Estimates for ideal, clean interfaces

{"compound": "Re (0001) coating on Si3N4 (0001) (α-silicon nitride structure)", "method": "ML-r2SCAN+rVV10", "remark": "this method failed its lab check", "work of separation [J/m²]": 2.57}
{"compound": "Fm-3m Rh(100) on Immm RbO(013)", "method": "ML-r2SCAN+rVV10", "remark": "this method failed a lab check: work of separation", "work of separation [J/m²]": 0.47}
{"compound": "orthorhombic Mg2PN3 (100) grown on cubic CdSe (110)", "method": "ML-r2SCAN+rVV10", "work of separation [J/m²]": 0.6}
{"compound": "F-43m InAs(100) on Fm-3m Cs2GeF6(110)", "method": "ML-r2SCAN+rVV10", "work of separation [J/m²]": 0.3}
{"compound": "P-6m2 WN(0001) on C2/c BiVO4(110)", "method": "ML-r2SCAN+rVV10", "remark": "this method failed a lab check: work of separation", "work of separation [J/m²]": 2.31}
{"compound": "hexagonal YGa2 (10-11) grown on orthorhombic FeAs2 (010)", "method": "ML-r2SCAN+rVV10", "remark": "this method failed a lab check: work of separation", "work of separation [J/m²]": 1.61}
{"compound": "C2/c Li3TaO4(001) on Fd-3m CoAl2O4(100)", "method": "ML-r2SCAN+rVV10", "work of separation [J/m²]": 1.88}
{"compound": "Im-3m V(111) on I4/mmm Ba2HfS4(001)", "method": "ML-r2SCAN+rVV10", "remark": "this method failed a lab check: work of separation", "work of separation [J/m²]": 1.73}